Estimates, from a fitted model

Each compound, then its ML-estimated enthalpy of formation [eV atom⁻¹]
GaWCo2, -0.18
SeBr6, -0.15
Al3.89C2.1N0.9, -0.59
Ca3As2 (Ia-3, no. 206), -1.27
Ce0.9La0.1O1.915, -3.81
Eu2PtO5, -2.43
Pr0.85La0.15Br3, -2.29
AgH2ClO, -0.82